At the ML-r²SCAN+rVV10 shifted to the HSE06 gap level, C14H18I2N2 (P21/c, no. 14) shows a refractive index along the c axis at 589 nm of 1.99.
According to ML-r²SCAN shifted to the HSE06 gap, SnSe (P42/mnm, no. 136) has a refractive index along the c axis at 589 nm of 4.72.
At the ML-r²SCAN shifted to the HSE06 gap level, KNb3O6(TeO3)2 (Pbcm, no. 57) shows a refractive index along the c axis at 589 nm of 2.21.
According to ML-r²SCAN+rVV10 shifted to the HSE06 gap, PbIn2I8 (C2/m, no. 12) has a refractive index along the c axis at 589 nm of 2.40.
At the ML-r²SCAN shifted to the HSE06 gap level, K2TlS3F15 (Pnma, no. 62) shows a refractive index along the c axis at 589 nm of 1.54.
According to ML-r²SCAN+U shifted to the HSE06 gap, Sr4FeNbS8 (Cmmm) has a refractive index along the c axis at 589 nm of 3.27.
According to ML-r²SCAN+U shifted to the HSE06 gap, BiMo2F11 (Ibam, no. 72) has a refractive index along the c axis at 589 nm of 1.75.
According to ML-r²SCAN shifted to the HSE06 gap+SOC, Bi2Se2S (R3m) has a refractive index along the c axis at 589 nm of 4.89.
According to ML-r²SCAN+rVV10 shifted to the HSE06 gap, Ba4PbSe5 (I4/m) has a refractive index along the c axis at 589 nm of 2.64.
At the ML-r²SCAN shifted to the HSE06 gap level, Se8O15 (C2, no. 5) shows a refractive index along the c axis at 589 nm of 2.01.
According to ML-r²SCAN shifted to the HSE06 gap+SOC, Ac2TeSe5 (Cmcm, no. 63) has a refractive index along the c axis at 589 nm of 3.28.
At the ML-r²SCAN shifted to the HSE06 gap level, BiPdTaO6 (P-31c, no. 163) shows a refractive index along the c axis at 589 nm of 2.86.
At the ML-r²SCAN shifted to the HSE06 gap level, K4As3PS2O10 (P21/c) shows a refractive index along the c axis at 589 nm of 1.77.
At the ML-r²SCAN shifted to the HSE06 gap level, UTiTa2O10 (Fddd, no. 70) shows a refractive index along the c axis at 589 nm of 2.13.
At the ML-r²SCAN shifted to the HSE06 gap level, Ba2Dy2O5 (P4/mmm, no. 123) shows a refractive index along the c axis at 589 nm of 1.99.
At the ML-r²SCAN+U shifted to the HSE06 gap level, CsKFe2F6 (I-4m2) shows a refractive index along the c axis at 589 nm of 1.54.
At the ML-r²SCAN+rVV10 shifted to the HSE06 gap level, PtH2Br4 (P212121, no. 19) shows a refractive index along the c axis at 589 nm of 2.30.
At the ML-r²SCAN shifted to the HSE06 gap level, CdScGaS4 (Pnma, no. 62) shows a refractive index along the c axis at 589 nm of 2.63.
According to ML-r²SCAN+rVV10 shifted to the HSE06 gap, Rb2PtTeSe (Imm2, no. 44) has a refractive index along the c axis at 589 nm of 2.53.
At the ML-r²SCAN shifted to the HSE06 gap level, GdMgOP (P4/nmm, no. 129) shows a refractive index along the c axis at 589 nm of 2.87.
According to ML-r²SCAN+rVV10 shifted to the HSE06 gap, Zn3CdSeS3 (P-3, no. 147) has a refractive index along the c axis at 589 nm of 2.47.
At the ML-r²SCAN+rVV10 shifted to the HSE06 gap level, Ac2SnAt2 (R-3m) shows a refractive index along the c axis at 589 nm of 3.30.
According to ML-r²SCAN shifted to the HSE06 gap, PbCuTe2O7 (Ama2, no. 40) has a refractive index along the c axis at 589 nm of 2.21.
At the ML-r²SCAN+rVV10 shifted to the HSE06 gap level, RbAgMgS2 (Cmme, no. 67) shows a refractive index along the c axis at 589 nm of 2.18.
According to ML-r²SCAN shifted to the HSE06 gap, CuCrHfS4 (Imma, no. 74) has a refractive index along the c axis at 589 nm of 3.64.
According to ML-r²SCAN shifted to the HSE06 gap, Pr2Si2S7 (P21/c) has a refractive index along the c axis at 589 nm of 2.48.
At the ML-r²SCAN shifted to the HSE06 gap level, CeZr2Zn6CrS13 (Pnma) shows a refractive index along the c axis at 589 nm of 2.66.
At the ML-r²SCAN shifted to the HSE06 gap level, HgGaIO6 (P-31c, no. 163) shows a refractive index along the c axis at 589 nm of 2.09.
According to ML-r²SCAN+U shifted to the HSE06 gap, Ca2AsO4 (P4122) has a refractive index along the c axis at 589 nm of 1.86.
According to ML-r²SCAN+U shifted to the HSE06 gap, MgV2O4 (I41/a) has a refractive index along the c axis at 589 nm of 2.14.
At the ML-r²SCAN shifted to the HSE06 gap level, KRbNb2O6 (P-1) shows a refractive index along the c axis at 589 nm of 1.97.
According to ML-r²SCAN shifted to the HSE06 gap, KCsCoF4 (I4mm) has a refractive index along the c axis at 589 nm of 1.52.